# Machine-learning estimates for possibly hypothetical materials (not simulated directly)

magnesium(10-10)/monolayer zirconium diselenide was studied in ML-r2SCAN+rVV10, where its unrelaxed work of separation equals 0.80 J/m².
rhodium(100)/monolayer tin diselenide was studied in ML-r2SCAN+rVV10, where its unrelaxed work of separation equals 5.18 J/m².
Within ML-r2SCAN+rVV10, bismuth(0001)/monolayer gallium selenide is found to have a unrelaxed work of separation of 0.23 J/m².
copper(100)/monolayer zirconium disulfide was studied in ML-r2SCAN+rVV10, where its unrelaxed work of separation equals 1.27 J/m².
monolayer TiS3 on Cu(111) was studied in ML-r2SCAN+rVV10, where its unrelaxed work of separation equals 1.35 J/m².
Within ML-r2SCAN+rVV10, bismuth(01-12)/monolayer indium monoselenide is found to have a unrelaxed work of separation of 0.29 J/m².
titanium nitride (110)/monolayer gallium(II) sulfide was studied in ML-r2SCAN+rVV10, where its unrelaxed work of separation equals 1.87 J/m².
nickel monoaluminide (110)/monolayer palladium diselenide was studied in ML-r2SCAN+rVV10, where its unrelaxed work of separation equals 2.63 J/m².
monolayer SnSe2 on TiTe2 was studied in ML-r2SCAN+rVV10, where its unrelaxed work of separation equals 0.25 J/m².
Within ML-r2SCAN+rVV10, titanium diselenide/monolayer tin monoxide is found to have a unrelaxed work of separation of 0.24 J/m².
Within ML-r2SCAN+rVV10, Td-MoTe₂/monolayer antimony telluride is found to have a unrelaxed work of separation of 0.27 J/m².
Within ML-r2SCAN+rVV10, gold(110)/monolayer lead iodide is found to have a unrelaxed work of separation of 0.48 J/m².